Within ML-r2SCAN+rVV10 with HSE06 band edges, GeO₂ (110) (P4₂/mnm) with a Xe (111) (Fm3̄m) overlayer is found to have a valence offset (film less substrate) of 1.40 eV. SrF₂ (111) (Fm3̄m) with a SnS₂ (0001) (P3̄m1) overlayer was studied in ML-r2SCAN+rVV10 with HSE06 band edges, where its valence offset (film less substrate) equals 2.09 eV. ZnO (112̄0) (P6₃mc) with a Si₂N₂O (100) (Cmc2₁) overlayer was studied in ML-r2SCAN+rVV10 with HSE06 band edges, where its valence offset (film less substrate) equals -0.21 eV. Within ML-r2SCAN+rVV10 with HSE06 band edges, AgI (111)B (F4̄3m) with a SrF₂ (110) (Fm3̄m) overlayer is found to have a valence offset (film less substrate) of -3.39 eV. CdCN₂ (011̄2) (R3̄m) with a K₃P (0001) (P6₃/mmc) overlayer was studied in ML-r2SCAN+rVV10 with HSE06 band edges, where its valence offset (film less substrate) equals 1.96 eV. Within ML-r2SCAN+rVV10 with HSE06 band edges, BaGeF₆ (112̄0) (R3̄m) with a TeO₃ (011̄2) (R3̄c) overlayer is found to have a valence offset (film less substrate) of 0.92 eV. Within ML-r2SCAN+rVV10 with HSE06 band edges, SiC (110) (F4̄3m) with an As₂S₃ (010) (P2₁/c) overlayer is found to have a valence offset (film less substrate) of 0.48 eV. Within ML-r2SCAN+rVV10 with HSE06 band edges, ZnGa₂O₄ (100) (Fd3̄m) with an AgYTe₂ (001) (P4̄2₁m) overlayer is found to have a valence offset (film less substrate) of 3.60 eV. Within ML-r2SCAN+rVV10 with HSE06 band edges, InP (110) (F4̄3m) with an YF₃ (010) (Pnma) overlayer, lattice match 2 is found to have a valence offset (film less substrate) of -5.55 eV. Pnma GdScO3(100) on I4/mmm Rb2CaH4(001), fit 2 was studied in ML-r2SCAN+rVV10 with HSE06 band edges (remark: 4f levels left out), where its valence offset (film less substrate) equals -0.70 eV. Within ML-r2SCAN+rVV10 with HSE06 band edges, BP (111)B (F4̄3m) with a Ba₃V₂O₈ (0001) (R3̄m) overlayer is found to have a valence offset (film less substrate) of -2.66 eV. BaTe (100) (Fm3̄m) with a Bi₂Se₃ (0001) (R3̄m) overlayer was studied in ML-r2SCAN+rVV10 with HSE06 band edges, where its valence offset (film less substrate) equals -0.80 eV. ZnCN₂ (110) (I4̄2d) with a RbIO₃ (112̄0) (R3m) overlayer was studied in ML-r2SCAN+rVV10 with HSE06 band edges, where its valence offset (film less substrate) equals -0.56 eV. Within ML-r2SCAN+rVV10 with HSE06 band edges, CdSe (110) (F4̄3m) with a V₂MoO₈ (010) (Cmm2) overlayer is found to have a valence offset (film less substrate) of -1.42 eV. ZnPtF₆ (011̄2) (R3̄) with a Cr₂O₃ (101̄1) (R3̄c) overlayer was studied in ML-r2SCAN+rVV10 with HSE06 band edges, where its valence offset (film less substrate) equals 1.04 eV. Within ML-r2SCAN+rVV10 with HSE06 band edges, Fm-3m TbN(100) on Fm-3m LiF(100) (remark: 4f levels left out) is found to have a valence offset (film less substrate) of 5.87 eV. TiO₂ (101) (P4₂/mnm) with a SnF₄ (001) (I4/mmm) overlayer was studied in ML-r2SCAN+rVV10 with HSE06 band edges, where its valence offset (film less substrate) equals -3.55 eV. Within ML-r2SCAN+rVV10 with HSE06 band edges, Pm-3m KZnF3(100) on Fm-3m SnF3(100) is found to have a valence offset (film less substrate) of -1.27 eV. Within ML-r2SCAN+rVV10 with HSE06 band edges, P3121 AlPO4(10-10) on R-3m Sr3P2O8(01-12), fit 2 is found to have a valence offset (film less substrate) of -2.46 eV. Within ML-r2SCAN+rVV10 with HSE06 band edges, P63mc ZnS(10-10) [4H polytype] on I4/mcm RbN3(112) is found to have a valence offset (film less substrate) of 0.75 eV. Pmn21 Cu2ZnSiS4(010) on Fd-3m ZnAl2O4(111), fit 2 was studied in ML-r2SCAN+rVV10 with HSE06 band edges, where its valence offset (film less substrate) equals 1.25 eV. Within ML-r2SCAN+rVV10 with HSE06 band edges, SiO₂ (101̄1) (P3₂21) with a PbF₂ (111) (Fm3̄m) overlayer, lattice match 2 is found to have a valence offset (film less substrate) of 1.34 eV. CaZn₂As₂ (101̄1) (P3̄m1) with a LiF (100) (Fm3̄m) overlayer was studied in ML-r2SCAN+rVV10 with HSE06 band edges, where its valence offset (film less substrate) equals -6.43 eV. BaSnO₃ (100) (Pm3̄m) with a BaNiO₃ (101̄0) (P6₃/mmc) overlayer was studied in ML-r2SCAN+rVV10 with HSE06 band edges, where its valence offset (film less substrate) equals -0.53 eV.